Machine-learning estimates, not calculations

At the ML-predicted HSE06 level, W on Ga's site next to interstitial K in zinc-blende GaAs in F-43m shows a binding energy at E_F = the valence band's top of -0.72 eV.

At the estimated HSE06 level, a single O interstitial in the first coordination shell of substitutional Ni on the Al site in α-Al2O3 in R-3c shows a stabilization energy of the pair in Ni_Al(0) + O_i(+1) → Ni_Al–O_i(+1) of 1.01 eV.